These calculated values have been blurred a little, so none is exact.

The approximate DFT-r2SCAN value of the upper limit of the migration energy for three-dimensional diffusion for In diffusing interstitially in monoclinic zirconia (q = +3) is 2.41 eV.
Question: For Ti diffusing interstitially in gallium nitride (q = +2, unpaired electrons: 2) (remark: If the spin changes on the way, to 0 unpaired electrons, the barrier in r2SCAN could be as low as 1.26 eV; If the spin changes on the way, to 0 unpaired electrons, the barrier in HSE06 could be as low as 1.52 eV), what is the upper limit of the migration energy for three-dimensional diffusion in approximate DFT-r2SCAN? Answer: 1.97 eV.
When Ta diffusing interstitially in orthorhombic yttrium fluoride (q = +2, unpaired electrons: 1) is treated with approximate DFT-r2SCAN, the upper limit of the migration energy for three-dimensional diffusion is 1.9 eV.
Going by approximate DFT-r2SCAN, the upper limit of the migration energy for three-dimensional diffusion for Ge-vacancy-assisted migration of Ge-site Ta in rutile germanium dioxide (q = -3) should be 4.65 eV.
